Estimates, from a fitted model

Table. ML-estimated Debye θ [kelvin].
Nb0.32Li0.48CoSb: 334
Sn6GdNb6: 331
BiCsO2: 149
Os2Zn2O7: 476
Pt2In2Ca: 197
Ti3Al0.28Ga0.72: 442
VS4P2: 249
Cd2PrSb2: 197
Ti5Rb4O12: 376
IrO3: 430
ScZr3Se10: 220
maslovite (BiTePt): 191
Zn2.82Cd0.18Sb2: 210
Au6Sn6V2Ba3S10: 180
RuZn3Er10: 204
BeP2Si: 657
Ti3Tl2MoO9: 317
Mn2.8Sn1.2: 276
Al4Ba3N4: 356
V5GeB2: 676
GdErS: 240
HoTlTe2: 157
Be2YbSb2: 260
BaAu2P2: 209
In7Pt2Cd: 195
GdSi2W: 343
PdSnLu: 249
EuP12Os4: 466
Pd2CdHo: 215
Yb1.7PtGa0.3: 177
Pb2Ni: 166
Al3Er0.92Gd0.08: 397